Estimated by a model fitted to DFT

Task: estimate the estimated HSE06 result for the 1NN complex of Na on the Al sublattice with a single S atom replacing O in θ-Al2O3 (remark: shallow levels aren't counted).
Answer: transition level below conduction band (+4/+3) 5.82 eV

Task: estimate the surrogate HSE06 result for a nearest-neighbor pair of an extra, interstitial Co atom and Ta at a Hf site in o-HfO2 [Pca21] (remark: shallow levels aren't counted).
Answer: distance of the +1/0 level below the conduction band 1.65 eV

Q: What does estimated HSE06 give for the P_O substitutional defect directly beside one F atom in an interstitial position in rock-salt MgO (remark: shallow levels aren't counted)?
A: The E_C − ε(+6/+4) is 6.54 eV.

Task: estimate the surrogate HSE06 result for As on Al's site next to a vacancy of N in wurtzite AlN [P63mc] (remark: shallow levels aren't counted).
Answer: +2/+1 transition level relative to the CBM (downward) 3.29 eV